Q: What does ML-r2SCAN meta-GGA give for orthorhombic Nb₃Rh₃Pt₂ in Pmmm, #47?
A: The interband ε2 at 0.75 eV is 59.

Q: What does ML-r2SCAN meta-GGA give for tetragonal BiCuAu₄ in P4/mmm, #123?
A: The volume-normalised absorption cross-section of a small spherical particle in water over 700–1350 nm is 2.97 μm²/μm³.

Task: estimate the ML-r2SCAN+rVV10 result for cubic Al(111) on a cubic Mo(111) substrate.
Answer: junction contact potential 0.11 eV

Q: What does ML-r2SCAN meta-GGA give for monoclinic CsZnVO₄ in P2₁, #4?
A: The Young modulus is 42.9 GPa.